At the ML-r2SCAN meta-GGA level, BaLa2YB5O13 (No. 1) shows a high-frequency dielectric constant ε∞ of 3.28.